1. TaFe2Be3 in P6/mmm: ML-PBEsol bulk modulus B0 192 GPa
2. tetragonal ScMg2La in #123: ML-r2SCAN bulk modulus B0 40.1 GPa
3. triclinic AuSr23O48 in #1: ML-r2SCAN bulk modulus B0 75 GPa
4. La5ZnSn2 in I4/mcm: ML-r2SCAN bulk modulus B0 43.4 GPa